HfRu in contact with Ga2AsSb(110) was studied in ML-r2SCAN with HSE06 band edges (remark: this method failed a lab check), where its electron Schottky barrier equals 0.04 eV.

Cu2GaGe [Cmcm] was studied in ML-r²SCAN, where its predicted bandgap equals 0.00 eV.